## Y₂BeO₄ (Pnma)
ML-r2SCAN+rVV10 results
formation energy per atom: -3.61 eV atom⁻¹

## RaMn₂O(GeO₄)₂ (C2)
ML-r2SCAN+U results
shear modulus: 42.9 GPa

## Gd₅Mg₃V₂O₁₀ (R3̄m)
ML-r2SCAN results
room-temperature resistivity: 76 μΩ cm

## CoHf₂NbS₆ (I4/mmm)
ML-r2SCAN results
estimated bandgap: 0.00 eV

## CrRh₃Pt₁₂ (P4/mmm)
ML-r2SCAN results
plasma energy ħω_p: 5.58 eV

## Se₁₀H₉ClO₃ (P1̄)
ML-r2SCAN+rVV10 results
shear modulus: 5.7 GPa

## Sr₃Y₂O₆ (I4/mmm), missing O atom
ML-HSE06 results
remark: further charges may be stable
(+/0) thermodynamic transition level above the valence band edge: 3.72 eV

## Ba₂V₃ZnAsO₁₂ (P2₁/c)
ML-r2SCAN+U results
K0: 51.9 GPa

## LaAg8Sn4B7O20 (P1)
ML-r2SCAN results
electron effective mass: 0.88 m_0

## Sb(0001) on BeO(11−20) (wurtzite structure)
ML-r2SCAN+rVV10 results
remark: this method failed a lab check
work of separation: 0.24 J m⁻²

## film of hexagonal Be(0001) on hexagonal PrBr₃(112̄0)
ML-r2SCAN+rVV10 results
remark: this method failed a lab check
work of separation: 0.12 J m⁻²

## RbTbBi₄Te₂O₁₂ (P1̄), (11̄1) facet, from the bulk band edges
ML-HSE06 results
remark: 4f levels left out
ionization energy: 5.71 eV

## Ag2Bi2Se3S (C2), Se on Bi's site
ML-r2SCAN with HSE06 band edges results
remark: further charges may be stable
(0/-) thermodynamic transition level above the valence band edge: 0.35 eV

## HoCoGe (Pnma), (013) facet
ML-r2SCAN results
surface formation energy: 1.49 J m⁻²

## CsY(SeO4)2 (P-3)
ML-HSE06 results
estimated bandgap: 6.36 eV

## Y₉LuInGeC₃ (Cmcm), (010) facet
ML-r2SCAN results
surface formation energy: 1.07 J m⁻²